tetragonal CsRb18GeS3Cl15 in No. 128 was studied in ML-r2SCAN+rVV10, where its density equals 3.02 g/cm³.

hexagonal AlGa3Rh2O9 in No. 194 was studied in ML-r2SCAN meta-GGA, where its reflectance below the gap equals 0.146.